Surrogate-model predictions

Calculations on the Al_Ga–Nb_Ga pair in GaAs with surrogate HSE (remark: shallow levels aren't counted) yield a (+/0) thermodynamic transition level above the valence band edge of 0.7 eV.

Calculations on the Clᵢ–Coᵢ pair in Si with estimated HSE (remark: shallow levels aren't counted) yield a (2+/+) thermodynamic transition level above the valence band edge of 0.57 eV.

Calculations on the As_Ga–Hf_Ga pair in monoclinic Ga₂O₃ with ML-estimated HSE (remark: shallow levels aren't counted) yield a (3+/+) thermodynamic transition level above the valence band edge of 2.49 eV.

Calculations on Ca on Si's site next to interstitial H in alpha-quartz SiO2 [P3221] with ML-estimated HSE (remark: shallow levels aren't counted) yield a (0/-) thermodynamic transition level above the valence band edge of 2.12 eV.

Calculations on Zn on Ti's site next to interstitial H in anatase TiO2 [I41/amd] with surrogate HSE (remark: shallow levels aren't counted) yield a (+/-) thermodynamic transition level above the valence band edge of 1.07 eV.

With ML-estimated HSE, we obtain for Ba on Hf's site next to La on Hf's site in monoclinic HfO2 [P21/c] (remark: shallow levels aren't counted) a (-/3-) thermodynamic transition level above the valence band edge of 1.86 eV.

With ML-estimated HSE, we obtain for the Y_Hf–V_Zr pair in HfZrO₄ [No. 7] (an ordered alloy) (remark: shallow levels aren't counted) a (-/2-) thermodynamic transition level above the valence band edge of 1.85 eV.

Calculations on the Pd_C–Crᵢ pair in 3C-SiC [No. 216] with estimated HSE (remark: shallow levels aren't counted) yield a (+/0) thermodynamic transition level above the valence band edge of 1.28 eV.

With ML-estimated HSE, we obtain for the V_N–Oᵢ pair in β-Si₃N₄ [No. 176] (remark: shallow levels aren't counted) a (+/-) thermodynamic transition level above the valence band edge of 1.88 eV.

Calculations on P on O's site next to Ta on Ge's site in rutile GeO2 [P42/mnm] with estimated HSE (remark: shallow levels aren't counted) yield a (4+/2+) thermodynamic transition level above the valence band edge of 0.94 eV.

With ML-estimated HSE, we obtain for the Mg_Al–Mn_Al pair in AlN (remark: shallow levels aren't counted) a (0/-) thermodynamic transition level above the valence band edge of 1.84 eV.

With ML-estimated HSE, we obtain for the C_Zr–In_Zr pair in monoclinic ZrO₂ (remark: shallow levels aren't counted) a (0/-) thermodynamic transition level above the valence band edge of 1.1 eV.